Output of a DFT surrogate for known or invented materials

We ran ML-DFT (r2SCAN) on TiRh4Ni2Sn (P4/mmm) and found that its interband ε2 (0.5 eV) is 45.0.
We ran ML-r2SCAN+rVV10 on Ca8Rh2C (C2/m) and found that its interband ε2 (0.5 eV) is 51.